Estimated by a model fitted to DFT

Q: What does surrogate r2SCAN+rVV10 give for the Ti3AlN(110)/cesium auride (110) interface (remark: this method failed a lab check: work of separation)?
A: The work of separation is 1.64 J/m².

Task: estimate the surrogate r2SCAN+rVV10 result for the titanium carbide (100)/AuSn4(010) interface.
Answer: work of separation 1.35 J/m²

Task: estimate the surrogate r2SCAN+rVV10 result for the scandium diboride (11-20)/Cu3Sn(100) interface.
Answer: work of separation 3.08 J/m²

Task: estimate the surrogate r2SCAN+rVV10 result for the titanium digermanide (111)/SrAs(10-10) interface (remark: this method failed a lab check: work of separation).
Answer: work of separation 1.48 J/m²

Task: estimate the surrogate r2SCAN+rVV10 result for the LaMg(100)/Co2MnSi(211) interface.
Answer: work of separation 3.05 J/m²

Task: estimate the surrogate r2SCAN+rVV10 result for the Pd2Ge(11-21)/titanium(0001) interface.
Answer: work of separation 4.07 J/m²

Q: What does surrogate r2SCAN+rVV10 give for the indium monosulfide (010)/lithium antimonide (111) interface?
A: The work of separation is 0.93 J/m².

Q: What does surrogate r2SCAN+rVV10 give for the Pd7Se2(001)/Zr3Al3C5(0001) interface?
A: The work of separation is 3.41 J/m².